## β-Al0.25Ga1.75O3/β-Al0.5In0.5GaO3 on β-Al0.5Ga1.5O3(−201)
an ML model of a dielectric-dependent hybrid+SOC results
remark: this method failed a lab check
conduction band step from β-Al0.25Ga1.75O3 to β-Al0.5In0.5GaO3: -0.14 eV